Formula, Symmetry, Method, Cohesive energy [eV/atom]
Al₇Pt₄Sc₃, C2/m, ML-r2SCAN meta-GGA, 5.3
Al₂BeSiP₄, I4̄, ML-r2SCAN meta-GGA, 4.2
PdLaSb₂, P4/nmm, ML-r2SCAN meta-GGA, 4.3
FeB-type CuEu, -, ML-r2SCAN+rVV10, 3.4
ZnYbTlCl₇, Cm, ML-r2SCAN meta-GGA, 3.1
Zr2AlGa15Si3, I4/mmm, ML-r2SCAN meta-GGA, 3.5
AgYK₃Se₅, P4/nbm, ML-r2SCAN meta-GGA, 3.4
AgGe₂Ga, P4/mmm, ML-r2SCAN meta-GGA, 3.1
Os2Be2SnBH, P1, ML-r2SCAN meta-GGA, 5.2
Ga₂Gd₃, I4/mcm, ML-r2SCAN meta-GGA, 4.1
NpCe₂Tl₃O₆, C2/m, ML-r2SCAN+rVV10, 5.7
Ni₁₆Re₇Cr₈Mn, R3, ML-r2SCAN meta-GGA, 5.0